Task: estimate the ML-r2SCAN result for UGaCo2 [P4/mmm].
Answer: modulus of elasticity 150 GPa

Task: estimate the ML-r2SCAN+rVV10 result for ZnCa [Fm-3m].
Answer: modulus of elasticity 54 GPa